Values estimated by a neural network:

According to ML-r2SCAN meta-GGA, Ba4C3Si4(001) (No. 4) has a surface energy γ of 0.47 J/m². At the ML-r2SCAN meta-GGA level, the InAlAs2(001)–Zr2Rh interface shows a specific interface energy γ_i of -0.26 J/m².